Approximate values from a learned model for real and hypothetical materials (not simulated directly)

## Y9Ti2Nb3O25 [I213]
ML-r2SCAN results
effective hole mass: 5.5 mₑ

## MnCoAl5 [Cmcm], neutral manganese vacancy (V_Mn), Mn-rich growth conditions
ML-r2SCAN results
E_form: 1.33 eV